Q: What does ML-DFT (r2SCAN) give for Ti3Ga deposited on SiO2 (remark: a learned potential made the glass; this method failed a lab check)?
A: The gate electrode EWF is 3.96 eV.